Machine-learning estimates, not calculations

compound & method & remark & interfacial work of separation [J m-2] \\
\hline
P21/c LaVO4(001) on Fm-3m TbN(100) & surrogate r2SCAN+rVV10 & - & 1.3 \\
Pnma SrTa2O6(001) on Cmc21 HfGeTe4(010) & surrogate r2SCAN+rVV10 & - & 0.4 \\
HfGeO4(112) (scheelite type)–Sn(100) interface & surrogate r2SCAN+rVV10 & this method failed a lab check: a work of adhesion's change between two substrates & 1.1 \\
Pm-3n Nb3Ge(111) on I41/amd YVO4(100) & surrogate r2SCAN+rVV10 & this method failed a lab check: work of separation & 1.8 \\
hexagonal NbB2(10-11) on top of cubic InTe(111) & surrogate r2SCAN+rVV10 & - & 1.2 \\
hexagonal Ru(10-11) on top of tetragonal Nb4N5(001) & surrogate r2SCAN+rVV10 & - & 3.1 \\
Pnma Ni2Si(101) on I41/amd TaBO4(110) & surrogate r2SCAN+rVV10 & this method failed a lab check: work of separation & 1.4 \\
P6/mmm YCu5(10-10) on Fm-3m HoAs(100) & surrogate r2SCAN+rVV10 & - & 1.9 \\
cubic FeCo(110) on top of hexagonal SrPd5(11-21) & surrogate r2SCAN+rVV10 & - & 3 \\
Y-terminated YB2(0001) (aluminium diboride type)–Pb(001) interface & surrogate r2SCAN+rVV10 & this method has passed no lab check, and failed one on pairs that react & 1.7 \\
orthorhombic Hf3AlN(021) on top of cubic Fe(110) & surrogate r2SCAN+rVV10 & - & 4.4 \\
orthorhombic ZrGe2(021) on top of rhombohedral RbSmSe2(0001) & surrogate r2SCAN+rVV10 & this method failed a lab check: work of separation & 0.4 \\
cubic Nb(100) on top of orthorhombic PdSi(101) & surrogate r2SCAN+rVV10 & - & 4.1 \\
InTaO4(−111) (wolframite type)–In(101) interface & surrogate r2SCAN+rVV10 & this method failed a lab check: a work of adhesion's change between two substrates & 0.7 \\
Im-3m Na(110) on I41/amd YPO4(110) & surrogate r2SCAN+rVV10 & this method failed a lab check: work of separation & 0.6 \\
tetragonal TaMoN(001) on top of tetragonal HfO2(001) & surrogate r2SCAN+rVV10 & this method failed a lab check: work of separation & 2.4 \\